Crystal  Method  Remark  Result
R-3c Ga2O3(0001) on P63/m Sr3GaN3(0001)  ML-r²SCAN+rVV10 with HSE06 band edges  -  valence-band offset (Ga₂O₃ minus Sr₃GaN₃) -2.6 eV
LiCl (100)/Te (101̄0)  ML-r²SCAN+rVV10 with HSE06 band edges  -  valence-band offset (LiCl minus Te) -3.3 eV
Fm-3m ZrO2(111) on R-3m Ba3As2O8(0001)  ML-r²SCAN+rVV10 with HSE06 band edges  -  valence-band offset (ZrO₂ minus Ba₃As₂O₈) -2.0 eV
PtP₂ (110)/hexagonal MoTe₂ (0001)  ML-r²SCAN+rVV10 with HSE06 band edges  -  valence-band offset (PtP₂ minus MoTe₂) -0.2 eV
Fm-3m NaI(100) on P3121 BiPO4(10-10)  ML-r²SCAN+rVV10 with HSE06 band edges  -  valence-band offset (NaI minus BiPO₄) 2.3 eV
La₂SiO₅ (101̄)/LaTaO₄ (100)  ML-r²SCAN+rVV10 with HSE06 band edges  -  valence-band offset (La₂SiO₅ minus LaTaO₄) 0.3 eV
Fm-3m Na2Te(110) on Fm-3m Mg2Si(110)  ML-r²SCAN+rVV10 with HSE06 band edges  -  valence-band offset (Na₂Te minus Mg₂Si) -2.0 eV
KMgF₃ (100)/BaO (100), coincidence cell 2  ML-r²SCAN+rVV10 with HSE06 band edges  -  valence-band offset (KMgF₃ minus BaO) -4.1 eV
GeS (001)/CaO (100), coincidence cell 2  ML-r²SCAN+rVV10 with HSE06 band edges  -  valence-band offset (GeS minus CaO) 1.7 eV
Zn₂PN₃ (100)/CuInS₂ (110)  ML-r²SCAN+rVV10 with HSE06 band edges  -  valence-band offset (Zn₂PN₃ minus CuInS₂) -1.0 eV
Sr₂ZnN₂ (001)/RbTmO₂ (0001), coincidence cell 2  ML-r²SCAN+rVV10 with HSE06 band edges  4f levels left out  valence-band offset (Sr₂ZnN₂ minus RbTmO₂) -0.2 eV
P-43m Cu3NbS4(100) on P-4m2 InGaAs2(001) [zincblende (100)], fit 4  ML-r²SCAN+rVV10 with HSE06 band edges  -  valence-band offset (Cu₃NbS₄ minus InGaAs₂) -1.7 eV